Au2Al2Se3S in C2, Se on S's site, in the growth that favours it most
functional: ML-r2SCAN with HSE06 band edges
remark: further charges may be stable
formation energy (E_F = E_g/2): -0.12 eV

GeSe₂ in P2₁/c, Sb_Ge, at the defect's most favorable μ limit
functional: ML-r2SCAN+rVV10 with HSE06 band edges
remark: further charges may be stable
formation energy (E_F = E_g/2): 0.98 eV